Estimated by a model fitted to DFT

Crystal, Case, Theory, Association energy (energy cost of separating the pair) for Fe_{Al}[0] + Sc_{Al}[0] -> (Fe_{Al}–Sc_{Al})[0] [eV]
wurtzite aluminum nitride, Fe–Sc defect pair (FeAl–ScAl), surrogate hybrid DFT (HSE06), 0.05